In place of calculations or measurements, all entries below give a machine-learned model's estimate of what the named method would yield. Some random noise has been added.

Estimated pair binding energy (neutral charge states, negative if unbound) for one Ag atom adsorbed on the sheet next to the O_Mo substitutional defect in monolayer MoTe2 (ML-estimated HSE06): 1.36 eV.
Going by ML-estimated HSE06, the binding energy (cost of moving the two defects far apart, all species neutral) for Na occupying one W site next to the Au adatom in monolayer WSe2 should be about 1.74 eV.
For a system consisting of the nearest-neighbour configuration of a single Li atom replacing Zr and a single O vacancy in ZrSiO4 (I41/amd), the ML-estimated HSE06 binding energy (drop in energy from two distant neutral defects to one neutral pair) is about 7.08 eV.
Our ML-estimated HSE06 estimate of the binding energy (cost of moving the two defects far apart, all species neutral) for the Cl-on-P substitution in the first coordination shell of a single In vacancy in InP (F-43m) is 3.3 eV.
For the C_i defect in the first coordination shell of Si at a site normally held by O in monoclinic HfO2, the association energy (energy released on pairing, with all species neutral) expected from ML-estimated HSE06 is 3.5 eV.
Going by ML-estimated HSE06, the pairing energy (isolated neutral defects minus neutral pair, positive if bound) for one Pd atom in an interstitial position next to a single Te atom replacing O in HfZrO4 should be about 0.32 eV.
Within the ML-estimated HSE06 approximation, the pair dissociation energy (energy needed to split the neutral pair into isolated neutral defects) for wurtzite GaN with the Cr-on-Ga substitution sitting right next to one H atom in an interstitial position takes the value 0.7 eV.
If you need the neutral-state binding energy for the Ru interstitial and Au at a site normally held by B side by side in BN (F-43m), ML-estimated HSE06 gives about 4.4 eV.
What does ML-estimated HSE06 give for the binding energy (drop in energy from two distant neutral defects to one neutral pair) of the defect formed when a vacancy on the Hf sublattice captures a single Cr interstitial in monoclinic HfO2? 10.7 eV.
ML-estimated HSE06 puts the pair binding strength (energy by which the neutral pair lies below its separate neutral constituents) for Bi at a site normally held by O paired with substitutional N on the O site at nearest-neighbour distance in monoclinic HfO2 at about 1.5 eV.
Next is the first-neighbour pair formed by a single Sc atom replacing Al and the O_i defect in zinc-blende AlAs, where ML-estimated HSE06 puts the pair binding energy (neutral charge states, negative if unbound) at 0.8 eV.
This section concerns substitutional P on the Mo site adjacent to the N_Se substitutional defect in monolayer MoSe2, whose binding energy (energy released when two neutral defects form a neutral pair) in ML-estimated HSE06 is about 0.76 eV.
The predicted binding energy (neutral pair relative to its separate neutral parts, positive if bound) for a single O vacancy paired with Be at a site normally held by Y at nearest-neighbour distance in bixbyite Y2O3, using ML-estimated HSE06, is 5.0 eV.
Our ML-estimated HSE06 estimate of the binding energy (energy released when two neutral defects form a neutral pair) for the Ru_La substitutional defect directly beside the vanadium interstitial in LaAlO3 is 5.85 eV.
The ML-estimated HSE06 value of the defect binding energy (pair and separate parts all uncharged, positive means bound) for Ta at a site normally held by Ga directly beside a vacancy left by a missing O atom in Ga2O3 (C2/m) is -0.6 eV.
